CuIn [Pm3̄m], neutral vacancy on the Cu sublattice, under copper-rich conditions
functional: ML-r2SCAN meta-GGA
net moment change: 0.01 Bohr magnetons

Ni₆Cu₅Sb [P2/m], neutral vacancy on the Ni sublattice, under nickel-rich conditions
functional: ML-r2SCAN meta-GGA
net moment change: 0.00 Bohr magnetons

YSbS [Pnma], neutral vacancy on the S sublattice, under sulfur-rich conditions
functional: ML-r2SCAN meta-GGA
net moment change: 0.00 Bohr magnetons

Si2CrFe3 [P63/mmc], neutral Si vacancy, Si-rich
functional: ML-r2SCAN meta-GGA
net moment change: 1.34 Bohr magnetons

Ru3Al2B2 [Cmmm], neutral Al vacancy, Al-rich
functional: ML-r2SCAN meta-GGA
net moment change: 0.00 Bohr magnetons

KSbSeS [C222], neutral vacancy on the K sublattice, under potassium-rich conditions
functional: ML-r²SCAN+rVV10
net moment change: 0.52 Bohr magnetons

Sn5O4(AsO4)2 [C2], neutral O vacancy, O-rich
functional: ML-r²SCAN+U
net moment change: 0.00 Bohr magnetons

Ba₃Al₂Cr₂InO₁₁ [P1̄], neutral vacancy on the Cr sublattice, under chromium-rich conditions
functional: ML-r²SCAN+U
net moment change: -2.40 Bohr magnetons

Ta₂VCr₃ [R3̄m], neutral vacancy on the vanadium sublattice, under vanadium-rich conditions
functional: ML-r2SCAN meta-GGA
net moment change: 0.01 Bohr magnetons

RuIrO₄ [I4₁md], neutral vacancy on the O sublattice, under oxygen-rich conditions
functional: ML-r2SCAN meta-GGA
net moment change: 0.03 Bohr magnetons

GdYGeO₅ [P1̄], neutral vacancy on the Gd sublattice, under gadolinium-rich conditions
functional: ML-r2SCAN meta-GGA
net moment change: 4.66 Bohr magnetons

Hf₃Ir [Pnma], neutral vacancy on the Hf sublattice, under hafnium-rich conditions
functional: ML-r2SCAN meta-GGA
net moment change: 0.01 Bohr magnetons

PtTe₃ [C2/m], neutral vacancy on the Pt sublattice, under platinum-rich conditions
functional: ML-r2SCAN meta-GGA
net moment change: 0.00 Bohr magnetons

Sc4CdO [C2/c], neutral Cd vacancy, Cd-rich
functional: ML-r2SCAN meta-GGA
net moment change: 0.02 Bohr magnetons

CoS₂ [Pa3̄], neutral vacancy on the S sublattice, under sulfur-rich conditions
functional: ML-r2SCAN meta-GGA
net moment change: -0.29 Bohr magnetons

Hf2RuAl3 [P63/mmc], neutral Hf vacancy, Hf-rich
functional: ML-r2SCAN meta-GGA
net moment change: -0.83 Bohr magnetons

Zn₇SiAg₂Hg₇Se₁₇ [P31c], neutral vacancy on the Zn sublattice, under zinc-rich conditions
functional: ML-r²SCAN+rVV10
net moment change: 0.00 Bohr magnetons

Al₂Tl₄In₆Ge₃O₁₀ [Cm], neutral vacancy on the Ge sublattice, under germanium-rich conditions
functional: ML-r2SCAN meta-GGA
net moment change: 0.00 Bohr magnetons

Nb₂S [Pbcm], neutral vacancy on the S sublattice, under sulfur-rich conditions
functional: ML-r2SCAN meta-GGA
net moment change: 0.00 Bohr magnetons

VCo [Pm3̄m], neutral vacancy on the Co sublattice, under cobalt-rich conditions
functional: ML-r2SCAN meta-GGA
net moment change: -3.93 Bohr magnetons

Zr₅Ru₄Au [P4/mmm], neutral vacancy on the Zr sublattice, under zirconium-rich conditions
functional: ML-r2SCAN meta-GGA
net moment change: 0.00 Bohr magnetons

K₅Nb₂Se₄Cl₉ [Immm], neutral vacancy on the K sublattice, under potassium-rich conditions
functional: ML-r²SCAN+rVV10
net moment change: 0.91 Bohr magnetons

Nb15PtC8 [Cm], neutral Nb vacancy, Nb-rich
functional: ML-r2SCAN meta-GGA
net moment change: 0.00 Bohr magnetons

C₃H₉F₆N₃O₂Cr₂ [P222₁], neutral vacancy on the H sublattice, under hydrogen-rich conditions
functional: ML-r²SCAN+U+rVV10
net moment change: 0.97 Bohr magnetons

CaPt₂Ge₂ [I4/mmm], neutral vacancy on the Ca sublattice, under calcium-rich conditions
functional: ML-r2SCAN meta-GGA
net moment change: 0.01 Bohr magnetons

AlZn₂Ag₃Te₄S [P2], neutral vacancy on the Te sublattice, under tellurium-rich conditions
functional: ML-r²SCAN+rVV10
net moment change: 0.00 Bohr magnetons

ZnPt₃Si₄ [P2₁/m], neutral vacancy on the Pt sublattice, under platinum-rich conditions
functional: ML-r2SCAN meta-GGA
net moment change: 0.00 Bohr magnetons

ThNi₂Ge [P6₃/mmc], neutral vacancy on the Th sublattice, under thorium-rich conditions
functional: ML-r2SCAN meta-GGA
net moment change: 0.00 Bohr magnetons

NiRh₂S₄ [Fd3̄m], neutral vacancy on the Ni sublattice, under nickel-rich conditions
functional: ML-r2SCAN meta-GGA
net moment change: 0.05 Bohr magnetons

Y₄ZrCo₅ [P4/mmm], neutral vacancy on the Y sublattice, under yttrium-rich conditions
functional: ML-r2SCAN meta-GGA
net moment change: 0.21 Bohr magnetons

spinel CuCr₂S₄, neutral vacancy on the Cu sublattice, under copper-rich conditions
functional: ML-r2SCAN meta-GGA
net moment change: -1.19 Bohr magnetons

SrHfO₃ [Immm], neutral vacancy on the Sr sublattice, under strontium-rich conditions
functional: ML-r2SCAN meta-GGA
net moment change: 1.80 Bohr magnetons